Machine-learning estimates, not calculations

Within ML-estimated HSE06, Al replacing a Hf atom next to substitutional Cd on the Hf sublattice in monoclinic HfO2 (P21/c) is found to have a binding energy of the pair in charge state -3 of -0.1 eV.